# Values estimated by a neural network for real and hypothetical materials (not first-principles results)

At the ML-r2SCAN with HSE06 band edges level, a Mn-for-Ge substitution (Mn$_\text{Ge}$) in germanium oxide (GeO$_{2}$) (space group P4$_{2}$/mnm, #136) (remark: further charges may be stable) shows a (0/1-) defect level above the top of the valence band of 3.3 eV. According to ML-r2SCAN+rVV10 and HSE06, Rb2MgTeSe (space group I-4m2) has a static dielectric constant ε$_{0}$ of 7.